Machine-learning estimates for known or invented materials (not first-principles results):

With ML-r2SCAN+rVV10 with HSE06 band edges, we obtain for single-layer tin diselenide on a rhodium (100) electrode (remark: this method failed a lab check) an n-type barrier height of 0.26 eV. Calculations on a Se antisite on the Zn site in cubic Zn$_{4}$S$_{3}$Se (P$\bar{4}$3m) with ML-DFT-HSE06 (remark: further charges may be stable) yield a charge-state transition level (+/0) referenced to the VBM of 0.72 eV. With ML-DFT-r2SCAN, we obtain for monoclinic Ti$_{3}$Mg$_{2}$O$_{8}$ (C2) an electron band mass of 2.60 m_0. Calculations on single-layer h-BN on a platinum (100) electrode with ML-r2SCAN+rVV10 with HSE06 band edges (remark: this method failed a lab check) yield an n-type barrier height of 3.86 eV. With ML-DFT-r2SCAN, we obtain for Fe20Sc3B6 (Pbcn) a compression modulus of 169 GPa. Calculations on the (01$\bar{1}$1) surface plane of trigonal NiZn$_{2}$Ac$_{3}$O$_{2}$ (P$\bar{3}$m1) with ML-DFT-r2SCAN yield an electron work function of 2.54 eV. With ML-RPBE, we obtain for the (0 0 1) surface plane of orthorhombic InCo$_{2}$Y$_{6}$ (Immm) an energy of hydrogen adsorption with the revised Perdew–Burke–Ernzerhof (RPBE) functional of -0.91 eV. With ML-r2SCAN+rVV10, we obtain for amorphous (SiO$_{2}$)$_{0.925}$(La$_{2}$O$_{3}$)$_{0.075}$ (remark: a learned potential made the glass) an energy of formation ΔE$_{f}$ of -3.08 eV per atom. With ML-r2SCAN+rVV10 with HSE06 band edges, we obtain for monolayer arsenene on Cu(100) (remark: this method failed a lab check) an n-type barrier height of 0.70 eV. With ML-r2SCAN+rVV10, we obtain for amorphous Sn81Sb12Nb7 oxide (remark: a learned potential made the glass) a tensile modulus of 121 GPa. Calculations on a neutral vacancy on the O sublattice in orthorhombic Ga$_{2}$O$_{3}$ (Pnma) (O-rich) with ML-DFT-r2SCAN yield a formation energy E$_{f}$ of 4.38 eV. Calculations on the ScNiSi/O-terminated diamond (111) interface with ML-DFT-r2SCAN yield an areal energy density of the interface of -5.48 J/m^2. With ML-r2SCAN+rVV10, we obtain for SrZn$_{2}$As$_{2}$ (0001) (P$\bar{3}$m1) with a tantalum disilicide (10$\bar{1}$0) (P6$_{4}$22) overlayer (remark: this method failed a lab check) a separation work of 1.87 J/m^2. Calculations on the (0 0 1) surface plane of orthorhombic CH$_{5}$NTeZn (Pbca) with ML-DFT-r2SCAN yield a VBM depth below vacuum of 4.93 eV. Calculations on the (3 1 0) surface plane of orthorhombic AlAgMg$_{2}$ (Cmcm) with ML-DFT-r2SCAN yield an electron work function of 3.92 eV. With ML-DFT-r2SCAN, we obtain for a-SiO$_{2}$/(In,Hg)O$_{x}$/a-HfO$_{2}$ (In:Hg = 75:25 in the interlayer) (remark: a learned potential made the glass; this method failed a lab check; the HfO2 is largely crystalline) a threshold-voltage change (ΔV$_{TH}$) of -0.423 V.